Machine-learning estimates, not calculations

We ran estimated r2SCAN+rVV10 on Ti3AlC(100) deposited on RbDyS2(0001) (remark: this method failed a lab check: work of separation) and found that its work of separation is 0.28 J/m².
When Sr(111) on SrMoO3(110) (cubic perovskite structure) is calculated with estimated r2SCAN+rVV10 (remark: this method has passed no lab check, and failed one on pairs that react), the work of separation is 1.55 J/m².
When PtCoO2(0001) deposited on cubic ZnS(110) is calculated with estimated r2SCAN+rVV10 (remark: this method failed a lab check: work of separation), the work of separation is 2.64 J/m².
We ran estimated r2SCAN+rVV10 on Fd-3m Si(100) on Pnnm FeP2(101) and found that its work of separation is 2.33 J/m².
When Fm-3m PtIn2(111) on R-3m YOF(01-12) is calculated with estimated r2SCAN+rVV10 (remark: this method failed a lab check: work of separation), the work of separation is 0.63 J/m².
When Pm-3m BaNbO3(100) on P-6m2 NbN(10-12) is calculated with estimated r2SCAN+rVV10, the work of separation is 3.34 J/m².
When CrB(021) deposited on OsP2(001) is calculated with estimated r2SCAN+rVV10 (remark: this method failed a lab check: work of separation), the work of separation is 4.62 J/m².
We ran estimated r2SCAN+rVV10 on IrSi(010) deposited on cubic ZrO2(111) (remark: this method failed a lab check: work of separation) and found that its work of separation is 1.71 J/m².
When TiW(110) [bcc (110)] deposited on K3AuO(110) is calculated with estimated r2SCAN+rVV10 (remark: this method failed a lab check: work of separation), the work of separation is 1.45 J/m².
When P63/mmc Ru2B3(10-11) on I-42d MgGeAs2(001) is calculated with estimated r2SCAN+rVV10 (remark: this method failed a lab check: work of separation), the work of separation is 2.26 J/m².
We ran estimated r2SCAN+rVV10 on CuAl2(211) deposited on InP(110) (remark: this method failed a lab check: work of separation) and found that its work of separation is 1.28 J/m².
We ran estimated r2SCAN+rVV10 on P-3m1 Li2CeP2(0001) on Fm-3m PbF2(111) and found that its work of separation is 1 J/m².
We ran estimated r2SCAN+rVV10 on Ti2InN(0001) deposited on KTaO3(110) (remark: this method failed a lab check: work of separation) and found that its work of separation is 2.43 J/m².
We ran estimated r2SCAN+rVV10 on Lu(10-10) deposited on AgI(110) (remark: this method failed a lab check: work of separation) and found that its work of separation is 1.91 J/m².
We ran estimated r2SCAN+rVV10 on Ca(110) deposited on CaO(100) (remark: this method failed a lab check: work of separation) and found that its work of separation is 0.58 J/m².
When Pt(001) on Mo-ended Mo3Si(001) (A15 structure) is calculated with estimated r2SCAN+rVV10 (remark: this method has passed no lab check, and failed one on pairs that react), the work of separation is 5.08 J/m².
When P-4m2 HgCdTe2(112) [zincblende (110)] on Fm-3m ZrO2(110) is calculated with estimated r2SCAN+rVV10, the work of separation is 0.54 J/m².
When Zn(0001) deposited on Ca(110) is calculated with estimated r2SCAN+rVV10, the work of separation is 1.58 J/m².
When Ag2F(10-10) deposited on PtF4(010) is calculated with estimated r2SCAN+rVV10 (remark: this method failed a lab check: work of separation), the work of separation is 1.24 J/m².
We ran estimated r2SCAN+rVV10 on Im-3m W(100) on Pbcn Mo2C(111) and found that its work of separation is 5.46 J/m².
We ran estimated r2SCAN+rVV10 on R-3m HgIn(10-14) on P4/mbm Ta3B2(100) and found that its work of separation is 2.37 J/m².
We ran estimated r2SCAN+rVV10 on Sc(0001) in contact with Zr-terminated CaZrO3(010) (orthorhombic perovskite structure) (remark: this method failed a lab check: a work of adhesion's change between two substrates) and found that its work of separation is 2.01 J/m².
We ran estimated r2SCAN+rVV10 on CoGe2(110) deposited on InPS4(100) (remark: this method failed a lab check: work of separation) and found that its work of separation is 1.12 J/m².
When tetragonal BaTiO3(110) deposited on YScO3(100) is calculated with estimated r2SCAN+rVV10, the work of separation is 2.69 J/m².
We ran estimated r2SCAN+rVV10 on Mo3B2(100) deposited on NbIr(110) and found that its work of separation is 5.33 J/m².
When Ti2GaC(0001) deposited on Pd2Si(0001) is calculated with estimated r2SCAN+rVV10, the work of separation is 4.21 J/m².
When SrMg(110) deposited on Cu2ZnSiS4(010) is calculated with estimated r2SCAN+rVV10 (remark: this method failed a lab check: work of separation), the work of separation is 0.96 J/m².
We ran estimated r2SCAN+rVV10 on Cu2CdSnTe4(101) deposited on PdS(100) and found that its work of separation is 1.09 J/m².
When PtIn2(110) deposited on SrSn(111) is calculated with estimated r2SCAN+rVV10, the work of separation is 1.38 J/m².
We ran estimated r2SCAN+rVV10 on Im-3m V(110) on Imma Zn2SnO4(010) [spinel (110)] (remark: this method failed a lab check: work of separation) and found that its work of separation is 4.75 J/m².
When Al(001) in contact with LiTaO3(10−10) (lithium niobate structure) is calculated with estimated r2SCAN+rVV10 (remark: this method failed a lab check: a work of adhesion's change between two substrates), the work of separation is 1.09 J/m².
We ran estimated r2SCAN+rVV10 on HoTe(100) deposited on TaN(11-20) (P-62m) and found that its work of separation is 1.8 J/m².